Machine-learning estimates, not calculations

formula  space group  system  functional  result
monoclinic HfO2  P21/c  Br on O's site next to Y on Hf's site  estimated HSE06  complex binding energy (positive = bound) for Br_O^+ + Y_Hf^- -> (Br_O–Y_Hf)^0 0.49 eV
diamond cubic silicon  -  substitutional Ag neighboring substitutional P  surrogate HSE06  complex binding energy (positive = bound) for Ag_Si^0 + P_Si^+ -> (Ag_Si–P_Si)^+ 0.68 eV
ordered Hf0.5Zr0.5O2  Pc  Cu at the Zr position neighboring a vacant O site, modeled as an ordered alloy  ML-predicted HSE06  complex binding energy (positive = bound) for Fermi level at the host's own trapped hole's level 1 eV
4H-SiC  P63mc  I on C's site next to Sn on C's site  ML-HSE06  complex binding energy (positive = bound) for I_C^- + Sn_C^0 -> (I_C–Sn_C)^- -0.03 eV
rhombohedral lanthanum aluminate  -  Ti at the Al position neighboring a vacant La site  ML-predicted HSE06  complex binding energy (positive = bound) for Ti_Al^0 + Va_La^3- -> (Ti_Al–Va_La)^3- 0.07 eV
hexagonal lanthanum oxide  -  O-on-La antisite defect neighboring a Cl interstitial defect  ML-HSE06  complex binding energy (positive = bound) for E_F = E_v + E_g/2 2.07 eV
sapphire (alumina)  -  B at the Al position neighboring Fe at the Al position  ML-predicted HSE06  complex binding energy (positive = bound) for B_Al^0 + Fe_Al^2- -> (B_Al–Fe_Al)^2- 0.7 eV
wurtzite gallium nitride  -  Te at the N position neighboring an O interstitial defect  ML-predicted HSE06  complex binding energy (positive = bound) for Te_N^+ + O_i^2- -> (Te_N–O_i)^- 1.47 eV
cubic yttrium oxide  Ia-3  C at the O position neighboring Zn at the Y position  ML-predicted HSE06  complex binding energy (positive = bound) for neutral pair from neutral constituents 3.94 eV
beta-gallium oxide  C2/m  F at the O position neighboring a C interstitial defect  surrogate HSE06  complex binding energy (positive = bound) for F_O^+ + C_i^0 + 2 e⁻ -> (F_O–C_i)^- 0.44 eV
anatase (titanium dioxide)  -  N at the O position neighboring a Li interstitial defect  ML-predicted HSE06  complex binding energy (positive = bound) for N_O^5+ + Li_i^+ -> (N_O–Li_i)^6+ -0.24 eV
monoclinic zirconia  -  In at the Zr position neighboring Mg at the Zr position  ML-HSE06  complex binding energy (positive = bound) for In_Zr^+ + Mg_Zr^+ -> (In_Zr–Mg_Zr)^2+ 0.65 eV
2H-WS2  P63/mmc  Nb on W's site next to interstitial Be  ML-HSE06  complex binding energy (positive = bound) for neutral pair from neutral constituents 1.59 eV
bixbyite In2O3  Ia-3  B on In's site next to interstitial F  ML-HSE06  complex binding energy (positive = bound) for B_In^0 + F_i^0 -> (B_In–F_i)^0 0.83 eV
IGZO  P2/m  K at the Ga position neighboring Si at the In position, modeled as an ordered alloy  estimated HSE06  complex binding energy (positive = bound) for K_Ga^2- + Si_In^+ -> (K_Ga–Si_In)^- 1.11 eV
molybdenite (molybdenum disulfide)  P63/mmc  Re at the Mo position neighboring a Ni interstitial defect  ML-predicted HSE06  complex binding energy (positive = bound) for neutral pair from neutral constituents 0.09 eV
wurtzite aluminum nitride  P63mc  Y at the Al position neighboring a Be interstitial defect  ML-estimated HSE06  complex binding energy (positive = bound) for n-type limit, E_F = E_c 0.46 eV
zinc-blende gallium arsenide  -  Be at the Ga position neighboring Mo at the Ga position  estimated HSE06  complex binding energy (positive = bound) for Be_Ga^- + Mo_Ga^0 -> (Be_Ga–Mo_Ga)^- 0.06 eV
α-quartz silica  -  N at the O position neighboring Sc at the Si position  ML-predicted HSE06  complex binding energy (positive = bound) for N_O^+ + Sc_Si^0 -> (N_O–Sc_Si)^+ 2.08 eV
CuAu-I ordered In0.5Ga0.5As  P-4m2  C at the In position neighboring a F interstitial defect, modeled as an ordered alloy  ML-HSE06  complex binding energy (positive = bound) for neutral pair from neutral constituents 1.23 eV
C  Fd-3m  Si on C's site next to interstitial C  ML-estimated HSE06  complex binding energy (positive = bound) for neutral pair from neutral constituents 1.21 eV
zinc-blende InP  F-43m  As on In's site next to Se on P's site  ML-estimated HSE06  complex binding energy (positive = bound) for As_In^+ + Se_P^+ -> (As_In–Se_P)^2+ -0.3 eV
h-boron nitride  -  Li at the B position neighboring Ti at the B position  ML-estimated HSE06  complex binding energy (positive = bound) for Li_B^2- + Ti_B^+ -> (Li_B–Ti_B)^- 2.66 eV